Estimates from a network trained on simulations for real and hypothetical materials.

Calculations on oxygen diffusion via vacancies in bismuth scandium oxide BiSc₃O₆ (Ia-3, cubic) (ion charge: -2, path: the easiest) with ML-HSE06 on a learned potential's paths yield an activation energy for migration of 0.8 eV.
With ML-HSE06 on a learned potential's paths, we obtain for barium diffusion via vacancies in barium selenide BaSe (Fm-3m, cubic) (ion charge: 2, path: the easiest) an activation energy for migration of 1.7 eV.
With ML-r2SCAN on a learned potential's paths, we obtain for rubidium interstitial migration in MoRbSbO₆ (Ima2, orthorhombic) (ion charge: 2, path: the easiest) an activation energy for migration of 0.7 eV.
With ML-r2SCAN+rVV10 on a learned potential's paths, we obtain for selenium interstitial migration in calcium zinc selenide CaZnSe₂ (R3m, rhombohedral) (path: the easiest) an activation energy for migration of 0.4 eV.
Calculations on oxygen diffusion via vacancies in lead gadolinium zirconium oxide PbGd₂ZrO₇ (Imma, orthorhombic) (ion charge: 1, path: the easiest) with ML-HSE06 on a learned potential's paths yield an activation energy for migration of 0.7 eV.
Calculations on potassium interstitial migration in KC₆O₃AsH₂F₂ (P-1, triclinic) (ion charge: 1, path: the easiest) with ML-r2SCAN+rVV10 on a learned potential's paths yield an activation energy for migration of 0.5 eV.
With ML-r2SCAN on a learned potential's paths, we obtain for sulfur interstitial migration in ordered MgSe₀.₇₅S₀.₂₅ (P-43m, cubic) (path: the easiest) an activation energy for migration of 0.6 eV.
Calculations on strontium diffusion via vacancies in strontium silver nitride Sr₂AgN (P2₁, monoclinic) (ion charge: 1, path: the easiest) with ML-HSE06 on a learned potential's paths yield an activation energy for migration of 0.7 eV.
Calculations on germanium interstitial migration in lanthanum scandium niobium germanide La₂ScNbGe₂ (Immm, orthorhombic) (path: the easiest) with ML-r2SCAN on a learned potential's paths yield an activation energy for migration of 0.9 eV.
Calculations on oxygen diffusion via vacancies in NbB₃O₆ (Pm, monoclinic) (ion charge: -2, path: the easiest) with ML-r2SCAN on a learned potential's paths yield an activation energy for migration of 1.3 eV.
Calculations on sulfur diffusion via vacancies in barium strontium lead sulfide Ba₈SrPbS₁₀ (I4, tetragonal) (ion charge: -2, path: the easiest) with ML-HSE06 on a learned potential's paths yield an activation energy for migration of 1.4 eV.
Calculations on F migration by the vacancy mechanism in Bi(TeO3)F (Pca21) (charge: 1, path: the easiest) with ML-HSE06 on a learned potential's paths yield an activation energy for migration of 0.5 eV.
With ML-r2SCAN+rVV10 on a learned potential's paths, we obtain for sulfur interstitial migration in Zn₉Al₂Mg₅Se₄S₁₃ (P3m1, trigonal) (path: the easiest) an activation energy for migration of 0.6 eV.
With ML-r2SCAN on a learned potential's paths, we obtain for germanium diffusion via vacancies in hafnium tantalum germanide Hf₇TaGe₈ (Fm-3m, cubic) (path: the easiest) an activation energy for migration of 1.6 eV.
Calculations on calcium interstitial migration in calcium niobium oxide CaNb₂O₆ (Pbam, orthorhombic) (ion charge: 2, path: the easiest) with ML-r2SCAN on a learned potential's paths yield an activation energy for migration of 2.3 eV.
Calculations on Ag migration by the vacancy mechanism in Rb3Ag3P2 (R-3m) (charge: 3, path: the easiest) with ML-HSE06 on a learned potential's paths yield an activation energy for migration of 0.9 eV.
Calculations on S migration by the interstitial mechanism in LiInS2 (I-42d) (path: the easiest) with ML-HSE06 on a learned potential's paths yield an activation energy for migration of 0.6 eV.
With ML-r2SCAN on a learned potential's paths, we obtain for aluminum interstitial migration in barium aluminum germanide BaAl₂Ge₂ (P-3m1, trigonal) (path: the easiest) an activation energy for migration of 0.9 eV.
Calculations on Sb migration by the vacancy mechanism in Mg3Sb2 (P2/m) (charge: 2, path: the easiest) with ML-r2SCAN on a learned potential's paths yield an activation energy for migration of 1.1 eV.
With ML-r2SCAN on a learned potential's paths, we obtain for C migration by the vacancy mechanism in Zr3TaC (Cmcm) (path: the easiest) an activation energy for migration of 2.7 eV.
Calculations on hafnium diffusion via vacancies in ordered Hf₀.₇₅Zr₀.₂₅Rh (R-3m, rhombohedral) (path: the easiest) with ML-r2SCAN on a learned potential's paths yield an activation energy for migration of 1.1 eV.
Calculations on N migration by the vacancy mechanism in C16H18N4Na2O12V2 (P-1) (charge: 3, path: the easiest) with ML-r2SCAN on a learned potential's paths yield an activation energy for migration of 1.2 eV.
With ML-r2SCAN on a learned potential's paths, we obtain for nitrogen diffusion via vacancies in Sc₈SN₇ (Fm-3m, cubic) (path: the easiest) an activation energy for migration of 4.0 eV.
With ML-HSE06 on a learned potential's paths, we obtain for Sr migration by the interstitial mechanism in Sr3In2O6 (I4/mmm) (charge: 2, path: the easiest) an activation energy for migration of 0.6 eV.